ML-r2SCAN meta-GGA gives a neutral vacant magnesium site (Va_Mg) in orthorhombic MgCa2 [Cmcm] (Mg-rich) a change of net moment of 0.01 μB.

ML-r2SCAN+U gives a neutral vacant fluorine site (Va_F) in orthorhombic Ni3Cd3As8O12F12 [Amm2] (F-rich) a change of net moment of 1.02 μB.

ML-r2SCAN meta-GGA predicts that a neutral vacant vanadium site (Va_V) in orthorhombic V7B4C4 [Immm] (V-rich) has a change of net moment of 0.00 μB.

ML-r2SCAN+U predicts that a neutral Pd vacancy in PdSbO2 [R-3m] (Pd-rich) has a change of net moment of 0.00 μB.